ML-r2SCAN with HSE06 band edges predicts that the PdSn3–ZnO(10-10) interface (remark: this method failed a lab check) has an electron Schottky barrier of -0.03 eV.
ML-r2SCAN+rVV10 predicts that SrAgS2 (I4/mmm, tetragonal) has a Drude plasma energy ħΩ_p of 4.28 eV.